Surrogate-model predictions

{"formula": "TiSi2(001) (Fddd) grown on trigonal BaMg2Sb2(0001)", "xc": "ML-predicted r²SCAN+rVV10", "remark": "this method failed a lab check: work of separation", "ideal work of separation (W_sep) [J/m2]": 1.6}
{"formula": "Fm-3m TaN(100) on Pm-3m TmTl(110)", "xc": "ML-predicted r²SCAN+rVV10", "ideal work of separation (W_sep) [J/m2]": 2.1}